SrNb4O6(001)/calcium monophosphide (10-10) contact | ML-r²SCAN+rVV10 with HSE06 band edges (remark: this method failed a lab check) | n-type Schottky barrier height: 0.52 eV
Ga2Si4RuRh5 [P1], (201) surface | ML-r²SCAN | meta-GGA (r2SCAN) adsorption energy for *O: -0.40 eV
crystalline PtNb electrode on a-ZrO2, interfacial oxygen 7 nm⁻² | ML-r²SCAN (remark: a learned potential made the glass) | unrelaxed interfacial separation energy per unit area: 3.57 J m-2
monoclinic HfVTe4 (hafnium vanadium telluride) [P2/m, monoclinic], (101) slab | ML-r²SCAN+rVV10 | vacuum work function: 5.22 eV